Machine-learning estimates, not calculations

Crystal & Method & Remark & Reversible work per unit area to separate the interface into two free surfaces [J/m2] \\
\hline
Os(0001) coating on V$_2$C(111) & ML-estimated r2SCAN+rVV10 & this method has passed no lab check, and failed one on pairs that react & 4.76 \\